Surrogate-model predictions

We ran estimated r2SCAN+rVV10 on the I4/m Ti$_{5}$Se$_{4}$(110)/P4$_{1}$32 Mo$_{3}$Al$_{2}$C(100) interface and found that its W$_{sep}$ is 2.3 J/m².
We ran estimated r2SCAN+rVV10 on the Fm$\bar{3}$m Th(100)/Fm$\bar{3}$m Co$_{2}$MnAl(100) interface and found that its W$_{sep}$ is 3.5 J/m².
We ran estimated r2SCAN+rVV10 on the Fd$\bar{3}$m TiW(110) [bcc (110)]/Pnma Pd$_{3}$B(001) interface and found that its W$_{sep}$ is 4.4 J/m².
We ran estimated r2SCAN+rVV10 on a Ni(111) coating on PdSi(111) (remark: this method has passed no lab check, and failed one on pairs that react) and found that its W$_{sep}$ is 3.6 J/m².
When the P6$_{2}$22 CrSi$_{2}$(10$\bar{1}$0)/R$\bar{3}$m RbHoSe$_{2}$(10$\bar{1}$4) interface is calculated with estimated r2SCAN+rVV10, the W$_{sep}$ is 1.3 J/m².
When Fm-3m Pd(100) on R-3m Bi2Te2Se(0001) is calculated with estimated r2SCAN+rVV10 (remark: this method failed a lab check: work of separation), the W$_{sep}$ is 1.6 J/m².
When Fm-3m SrS(100) on R-3m CuRhO2(01-12) is calculated with estimated r2SCAN+rVV10, the W$_{sep}$ is 1.1 J/m².
When Cmcm ZrSi2(001) on Pm-3m Sr3SnO(100) is calculated with estimated r2SCAN+rVV10, the W$_{sep}$ is 1.5 J/m².
We ran estimated r2SCAN+rVV10 on a Pt(111) coating on B-terminated Ta$_{2}$B(001) (remark: this method has passed no lab check, and failed one on pairs that react) and found that its W$_{sep}$ is 4.8 J/m².
When the Pm$\bar{3}$n V$_{3}$Sb(111)/P6$_{3}$/mmc Tl(0001) interface is calculated with estimated r2SCAN+rVV10, the W$_{sep}$ is 2 J/m².
When the Fm$\bar{3}$m Pb(100)/P4$_{2}$/mnm TaO$_{2}$(100) interface is calculated with estimated r2SCAN+rVV10, the W$_{sep}$ is 0.5 J/m².
When the F$\bar{4}$3m ThNiSn(110)/Fm$\bar{3}$m MgO(100) interface is calculated with estimated r2SCAN+rVV10, the W$_{sep}$ is 0.7 J/m².
When the Fm$\bar{3}$m SrF$_{2}$(110)/Ibam SiS$_{2}$(010) interface is calculated with estimated r2SCAN+rVV10, the W$_{sep}$ is 0.2 J/m².
When the Fm$\bar{3}$m ScS(100)/F$\bar{4}$3m GaSb(110) interface is calculated with estimated r2SCAN+rVV10 (remark: this method failed a lab check: work of separation), the W$_{sep}$ is 0.7 J/m².
When the P6$_{3}$/mmc Ti$_{2}$GaC(0001)/Fddd TiSi$_{2}$(001) interface is calculated with estimated r2SCAN+rVV10, the W$_{sep}$ is 4.3 J/m².
When the R$\bar{3}$c Zr$_{3}$O(10$\bar{1}$1)/Fm$\bar{3}$m Cs$_{2}$TeBr$_{6}$(100) interface is calculated with estimated r2SCAN+rVV10 (remark: this method failed a lab check: work of separation), the W$_{sep}$ is 0.9 J/m².